Predictions of a model fitted to DFT for possibly hypothetical materials (not calculations)

Crystal	Symmetry	System	Method	Remark	Result
tantalum zinc gallium nitride (Ta8Zn7GaN16)	No. 10	-	ML-DFT-r2SCAN	-	intrinsic resistivity at 300 K 65 micro-ohm cm
Pt3Be on amorphous ZrO2	-	-	ML-DFT-r2SCAN	a learned potential made the glass	rigid work of separation 2.00 J m⁻²
CaSn0.5Ge0.5O3/SrSnO3 on BaSnO3(001)	-	-	an ML model of a dielectric-dependent hybrid with spin–orbit coupling	this method failed a lab check	CBO (SrSnO3 − CaSn0.5Ge0.5O3) 0.09 eV
SrCuTeF	No. 129	Sn_Sr	ML-DD-RSH-CAM	further charges may be stable	ε(+/0) − E_v 0.46 eV
cerium zinc hafnium nitride (CeZnHf3N6)	No. 36	V_N^0, N-rich	ML-DFT-r2SCAN	-	E_f 1.50 eV
V4Cr2GaSn4	P-3m1	(01-12) surface	ML-DFT-r2SCAN	-	work function 4.30 eV
Hf4MgSnPd8Au7	No. 187	(0001) surface plane	ML-DFT-r2SCAN	-	work function 4.55 eV
amorphous Se42Sb37Ge21	-	-	ML-r2SCAN+rVV10	a learned potential made the glass	density (d) 5.26 g/cm3
RbMgAlP2	P2/c	-	ML-r2SCAN and r2SCAN+rVV10	-	static dielectric constant κ 10.4
potassium aluminate	No. 166	-	ML-DFT-r2SCAN	-	optical dielectric constant 3.03
Nd3Pt intermetallic	No. 62	(011) surface plane	ML-DFT-r2SCAN	-	work function 2.86 eV
Rb6Ti11ZnN20O	No. 156	-	ML-DFT-r2SCAN	-	plasma frequency 1.56 eV
Fm-3m CaF2(111) on R-3c Al2O3(0001)	-	-	ML-r2SCAN+rVV10 with HSE06 band edges	-	VBO (CaF2 − Al2O3) -2.30 eV
Tc solute in Mo at 550 K	-	-	ML-DFT-r2SCAN	-	grain-boundary segregation free energy ΔG_seg -0.39 eV
amorphous Se47Te44Ge9	-	-	ML-DFT-r2SCAN	a learned potential made the glass	total dielectric constant (electronic + ionic) 20.3
NaLiC20N2F28	R-3m	-	ML-r2SCAN+rVV10	-	estimated bandgap energy 4.36 eV
cadmium indium titanium nitride (CdIn2TiN4)	No. 121	(110) surface plane	ML-DFT-r2SCAN	-	ionization potential (IP) 5.17 eV
Zr5S3N	No. 193	-	ML-DFT-r2SCAN	-	intrinsic resistivity at 300 K 122 micro-ohm cm
Pd(001) on YPO4(100) (zircon structure)	-	-	ML-r2SCAN+rVV10 with HSE06 band edges	-	n-SBH 4.22 eV
FrCl2Br	No. 145	-	ML-DFT-HSE06	-	estimated bandgap energy 3.74 eV
amorphous La2O3-BaO (molar ratio 39.9:60.1)	-	-	ML-r2SCAN+rVV10	a learned potential made the glass	formation energy per atom -3.30 eV/atom
thallium(0001)/titanium disilicide (010) (C49 type)	-	-	ML-r2SCAN+rVV10	this method failed a lab check	interface separation energy 1.18 J m⁻²
zirconium vanadium nitride (Zr4VN4)	No. 87	(112) surface plane	ML-RPBE	-	RPBE ΔE_ads(*H) -0.68 eV
amorphous Re58Ti23W19 oxide	-	-	ML-r2SCAN+rVV10	a learned potential made the glass	formation energy per atom -2.25 eV/atom
calcium zirconate	No. 167	-	ML-DFT-r2SCAN	-	electron effective mass m* 0.79 m_e
Pd2IrTe2	Ibam	-	ML-DFT-r2SCAN	-	shear modulus 39.7 GPa
scandium copper oxide (Sc4CuO)	No. 166	(01-15) surface plane	ML-DFT-r2SCAN	-	surface energy per unit area 1.36 J m⁻²
monolayer InSe on TaN(110)	-	-	ML-r2SCAN+rVV10 with HSE06 band edges	this method failed a lab check	n-SBH 0.99 eV
ZnIn2SiN4	No. 121	-	ML-DFT-r2SCAN	-	optical dielectric constant 6.04
Co15FeIn56 intermetallic	No. 162	-	ML-DFT-r2SCAN	-	formation energy per atom 0.02 eV/atom
ScInTe2S	P-3m1	-	ML-r2SCAN+rVV10	-	static dielectric constant κ 14.6
Ti2WNi intermetallic	No. 225	-	ML-DFT-r2SCAN	-	shear modulus 80 GPa